a-Al18Te5Se77 (at.%) / ML-r²SCAN with HSE06's shift (remark: a learned potential made the glass; this method failed a lab check) / estimated optical band gap (Tauc) 1.28 eV
amorphous Si44In32Al24 oxide / ML-r²SCAN with HSE06's shift (remark: a learned potential made the glass; this method failed a lab check) / estimated optical band gap (Tauc) 4.04 eV
a-Ge55Si13Te20S12 (at.%) / ML-r²SCAN with HSE06's shift (remark: a learned potential made the glass; this method failed a lab check) / estimated optical band gap (Tauc) 0.55 eV
a-ZrO2–Y2O3 (70.1 mol% ZrO2, 29.9 mol% Y2O3) / ML-r²SCAN with HSE06's shift (remark: a learned potential made the glass; this method failed a lab check) / estimated optical band gap (Tauc) 5.23 eV
a-Nb2O5–TiO2–Lu2O3 (42.6 mol% Nb2O5, 52.9 mol% TiO2, 4.4 mol% Lu2O3) / ML-r²SCAN with HSE06's shift (remark: a learned potential made the glass; this method failed a lab check) / estimated optical band gap (Tauc) 4.14 eV
a-Si24Sb10Te38S28 (at.%) / ML-r²SCAN with HSE06's shift (remark: a learned potential made the glass; this method failed a lab check) / estimated optical band gap (Tauc) 1.29 eV
a-Si0.74Y0.26O1.08N0.53 / ML-r²SCAN with HSE06's shift (remark: a learned potential made the glass; this method failed a lab check) / estimated optical band gap (Tauc) 4.98 eV
a-ZrO2–MgO (54 mol% ZrO2, 46 mol% MgO) / ML-r²SCAN with HSE06's shift (remark: a learned potential made the glass; this method failed a lab check) / estimated optical band gap (Tauc) 5.30 eV
a-HfO2–SrO (63 mol% HfO2, 37 mol% SrO) / ML-r²SCAN with HSE06's shift (remark: a learned potential made the glass; this method failed a lab check) / estimated optical band gap (Tauc) 5.47 eV
amorphous Ba64Ta36 oxide / ML-r²SCAN with HSE06's shift (remark: a learned potential made the glass; this method failed a lab check) / estimated optical band gap (Tauc) 5.06 eV
a-Nb2O5–Ta2O5–ZrO2 (26.7 mol% Nb2O5, 26 mol% Ta2O5, 47.3 mol% ZrO2) / ML-r²SCAN with HSE06's shift (remark: a learned potential made the glass; this method failed a lab check) / estimated optical band gap (Tauc) 4.39 eV
amorphous Hf50Si27Sr12Zr11 oxide / ML-r²SCAN with HSE06's shift (remark: a learned potential made the glass; this method failed a lab check) / estimated optical band gap (Tauc) 5.65 eV